Machine-learning estimates for real and hypothetical materials.

With ML-r²SCAN, we obtain for an isolated Ru impurity in tantalum [P63/mmc, no. 194] a solution energy referenced to the solute's elemental chemical potential of -0.80 eV. With ML-r2SCAN+rVV10, we obtain for amorphous La70Mg30 oxynitride with 25% N (remark: a learned potential made the glass) an elastic modulus of 78 GPa. Calculations on Fe3Au5 [Cmmm, no. 65] with ML-r²SCAN yield a G-modulus of 35.2 GPa. Calculations on Ti19CrRe10O39 [Cmmm] with ML-r2SCAN+rVV10 yield an unscreened plasma frequency of 1.32 eV. With ML-r2SCAN+rVV10, we obtain for Zn4DyAl7O16 [C2/m, no. 12] (remark: 4f levels left out) an estimated energy band gap of 4.08 eV. With ML-r2SCAN+rVV10, we obtain for Rb4Ba9Al6Te20Se2 [C2/c, no. 15] a hole effective mass mh* of 2.59 m₀. Calculations on P42/nmc Nb4O5 (101)/R-3 CaPtF6 (01-12) with ML-r2SCAN+rVV10 with HSE06 band edges (remark: this method failed a lab check) yield a Schottky barrier height for electrons of 1.23 eV. Calculations on a dilute Pd solute in Rh [Fm-3m] with ML-r²SCAN yield a solution energy referenced to the solute's elemental chemical potential of 0.32 eV. With ML-DFT-LDA, we obtain for Y8RhPd2 [C2/m] a K0 of 66 GPa. Calculations on a uranium monovacancy in Ba3Ac2UAs6 [C2/m, no. 12] (optimal growth conditions for forming the defect) with ML-r2SCAN+rVV10 with HSE06 band edges (remark: further charges may be stable) yield a formation energy (EF = Eg/2) of 3.16 eV. Calculations on ordered Hf2.5Ti0.5Sb2 [P3m1, no. 156] with ML-r2SCAN+rVV10 yield a ΔEf of -0.56 eV atom⁻¹. Calculations on amorphous Zr68Hf17La15 oxide with ML-r2SCAN+rVV10 (remark: a learned potential made the glass) yield a gravimetric density of 6.29 g/cm3.